Values estimated by a neural network for known or invented materials (not calculations)

Calculations on As3 K1 Mg4 [Pmma] with ML-r2SCAN yield an electron effective mass of 0.3 m_e.
Calculations on Bi10 Mn3 Zn1 Zr15 [Pmma] with ML-r2SCAN yield a plasma energy in r2SCAN of 2.0 eV.
Calculations on Rh6 Ta1 W1 [P4/mmm] with ML-r2SCAN yield a shear modulus of 175 GPa.
Calculations on amorphous Al41C40Ag19 oxide with ML-r2SCAN+rVV10 (remark: a learned potential made the glass) yield a density of 3.7 g/cm³.
With ML-r2SCAN with HSE06 band edges, we obtain for substitutional Cr on the Ga site in Ag1 Ga1 S4 Si1 [I-4] (remark: further charges may be stable) a transition level above valence band (+1/0) of 0.9 eV.
Calculations on the CdBr2(0001) [4H polytype]/WC(10-11) interface with ML-r2SCAN+rVV10 (remark: this method failed a lab check) yield a work of separation of 0.8 J/m².
With ML-r2SCAN+rVV10 with HSE06 band edges, we obtain for the Ru(0001)/Ca2Pt3O8(0001) contact (remark: this method failed a lab check) an electron barrier of 1.2 eV.
Calculations on a Lu2 O2 Te1(10-10) slab [P-3m1] (from the bulk band edges) with ML-r2SCAN yield an ionization potential of 4.6 eV.